1. Mg3O2Se [Cmc21], at 300 K: ML-r2SCAN+rVV10 percentage of the inverse lifetime of heat-carrying phonons due to four-phonon collisions 7.2